Output of a DFT surrogate for known or invented materials (not simulated directly).

barium iron cobalt fluoride BaFeCoF8 [#139] / ML-hybrid DFT (HSE06) / predicted band gap Eg: 3.88 eV
TiO2 (100) (P42/mnm)/La2Sn2O7 (100) (Fd-3m) stack / ML-r²SCAN+rVV10 (remark: this method failed a lab check) / work per unit area to separate the interface into two free surfaces: 1.42 J/m^2